Estimated by a model fitted to DFT

| Compound | System | Theory | Binding energy (positive if they attract) (Y_Hf(-1) + Co_i(+3) → Y_Hf–Co_i(+2)) [eV] |
|---|---|---|---|
| m-HfO2 | cobalt-yttrium pair (Co(i)–Y(Hf)) | surrogate HSE06 hybrid DFT | 0.94 |